These notes report only estimates from a machine-learned model of what the named methods would give, not calculations or measurements. Some random noise has been added.

[surrogate r2SCAN+rVV10] The interfacial work of separation (both surfaces relaxed, impurity retained by the one that binds it more strongly) for Au(111) on TiSi2(001) (C49 structure) with an amount of O equivalent to 1/2 ML between them (remark: this method has passed no lab check, and failed one on pairs that react) is about 0.8 J/m2.
Q: What is the surrogate r2SCAN segregation energy (negative when the best interface site is more stable than a site inside the semiconductor) for Sb substituting for Si in the interfacial region of amorphous Ti0.8Si0.2O2/SiGe(001) (remark: an idealized interface; a learned potential made the glass)? A: -0.2 eV.
Based on surrogate HSE06, the pair binding strength (energy by which the neutral pair lies below its separate neutral constituents) for a pair of adjacent defects in germanium comprising substitutional Co on the Ge site and one Br atom in place of a host Ge atom is estimated at 2.0 eV.
The table lists the surrogate r2SCAN+rVV10 work of separation (relaxed, with the impurity staying on whichever surface gives the lower energy) for the Cu(001)/N-ended tungsten carbide-type TaN(10-12) interface after the addition of 8.0 H atoms per square nanometre (remark: this method has passed no lab check, and failed one on pairs that react) as 1.4 J/m2.
